Formula & Space group & Method & Estimated band gap E$_{g}$ [eV] \\
\hline
Na4ThPaAg4Te8 & P6322 & ML-DD-r2SCANH with spin-orbit coupling & 1.39 \\